film of crystalline Zr3Mg on a-ZrO2 by ML-r2SCAN (remark: a learned potential made the glass) => unrelaxed work of separation 3.9 J/m²
Co3Nb on amorphous Al2O3 by ML-r2SCAN (remark: a learned potential made the glass) => unrelaxed work of separation 2.1 J/m²
film of crystalline W3HfC4 on a-HfO2, with 2 interfacial O atoms per nm² by ML-r2SCAN (remark: a learned potential made the glass) => unrelaxed work of separation 3.5 J/m²
MoMn on amorphous Al2O3 with 4.5 O/nm² between them by ML-r2SCAN (remark: a learned potential made the glass) => unrelaxed work of separation 2.1 J/m²
film of Ti3Sn on a-Al2O3 by ML-r2SCAN (remark: a learned potential made the glass) => unrelaxed work of separation 1.6 J/m²
film of MoZr on a-HfO2, with 2 interfacial O atoms per nm² by ML-r2SCAN (remark: a learned potential made the glass) => unrelaxed work of separation 3.5 J/m²
TcSi on amorphous ZrO2 by ML-r2SCAN (remark: a learned potential made the glass) => unrelaxed work of separation 1.6 J/m²
film of AgMn on a-SiO2 by ML-r2SCAN (remark: a learned potential made the glass) => unrelaxed work of separation 0.1 J/m²
Pb3Re on amorphous Al2O3 by ML-r2SCAN (remark: a learned potential made the glass) => unrelaxed work of separation 0.2 J/m²
film of crystalline Ti3MoC4 on a-HfO2, with 7 interfacial O atoms per nm² by ML-r2SCAN (remark: a learned potential made the glass) => unrelaxed work of separation 3.0 J/m²
crystalline VBeN2 on amorphous HfO2 by ML-r2SCAN (remark: a learned potential made the glass) => unrelaxed work of separation 2.0 J/m²
film of SrV on a-SiO2 by ML-r2SCAN (remark: a learned potential made the glass) => unrelaxed work of separation 2.7 J/m²
Ti3Au on amorphous ZrO2 with 4.5 O/nm² between them by ML-r2SCAN (remark: a learned potential made the glass) => unrelaxed work of separation 4.0 J/m²
film of largely disordered Sr3Ag on a-Al2O3, with 2 interfacial O atoms per nm² by ML-r2SCAN (remark: a learned potential made the glass) => unrelaxed work of separation 2.7 J/m²
film of NbSb on a-HfO2 by ML-r2SCAN (remark: a learned potential made the glass) => unrelaxed work of separation 0.5 J/m²
film of Ba3Si on a-ZrO2 by ML-r2SCAN (remark: a learned potential made the glass) => unrelaxed work of separation 2.8 J/m²
film of largely disordered La3Ru on a-ZrO2, with 7 interfacial O atoms per nm² by ML-r2SCAN (remark: a learned potential made the glass) => unrelaxed work of separation 4.0 J/m²
film of IrAg on a-Al2O3 by ML-r2SCAN (remark: a learned potential made the glass) => unrelaxed work of separation 0.7 J/m²
film of Pb3Co on a-HfO2, with 2 interfacial O atoms per nm² by ML-r2SCAN (remark: a learned potential made the glass) => unrelaxed work of separation 1.1 J/m²
film of crystalline Ir3Hf on a-HfSiO4 by ML-r2SCAN (remark: a learned potential made the glass) => unrelaxed work of separation 2.1 J/m²
film of Ni3Lu on a-HfO2 by ML-r2SCAN (remark: a learned potential made the glass) => unrelaxed work of separation 3.0 J/m²
Sb3Ag on amorphous HfSiO4 by ML-r2SCAN (remark: a learned potential made the glass) => unrelaxed work of separation 0.2 J/m²
film of IrSn on a-Al2O3, with 4.5 interfacial O atoms per nm² by ML-r2SCAN (remark: a learned potential made the glass) => unrelaxed work of separation 1.9 J/m²
Co3Ru on amorphous ZrO2 by ML-r2SCAN (remark: a learned potential made the glass) => unrelaxed work of separation 2.0 J/m²